According to ML-DFT (r2SCAN), Mg$_{2}$PdRh$_{8}$ (No. 123) has an absorption of a small sphere in water (400 to 700 nm) of 10 μm²/μm³. According to ML-DFT (r2SCAN), Y$_{8}$Ga$_{4}$Ni$_{2}$RuS$_{6}$ (No. 12) has a daylight through a 10 nm film of 39 %. At the ML-DFT (r2SCAN) level, BaZn$_{2}$SiAl (No. 119) shows a lowest plasmon of 12 eV. At the ML-DFT (r2SCAN) level, In$_{6}$Ag$_{4}$As$_{3}$ (No. 146) shows a unscreened plasma energy of free electrons of 3.4 eV. According to ML-DFT (r2SCAN), NbMo$_{4}$La$_{3}$ (No. 140) has a width of hyperbolic range of 0.00 eV. At the ML-DFT (r2SCAN) level, Fe$_{4}$GaIrO$_{6}$ (No. 5) shows a hole density of states mass of 6 m_e. According to ML-r²SCAN+rVV10, C22H22CuCl8O4 (P4/mbm) has a cohesive energy of 4.6 eV/atom. According to ML-DFT (r2SCAN), Ba$_{4}$Al$_{3}$Si (No. 25) has a longitudinal sound speed of 3.4 km/s. At the ML-r²SCAN+rVV10 shifted to the HSE06 gap level, C$_{10}$H$_{4}$O$_{9}$Ca$_{2}$ (No. 15) shows a refractive index at long wavelengths of 1.8. According to ML-DFT (r2SCAN), Pt$_{6}$Cu$_{5}$Sb (No. 10) has an interband ε2 (1.5 eV) of 23. According to ML-r²SCAN + spin-orbit coupling, C$_{2}$H$_{10}$PGa (No. 166) has a r2SCAN gap with the coupling of 4.8 eV. At the ML-r²SCAN with HSE06 band edges level, vanadium at the aluminum position in beta-SrAl$_{2}$O$_{4}$ (No. 173) (remark: further charges may be stable) shows a transition level below conduction band (0/-1) of 0.6 eV.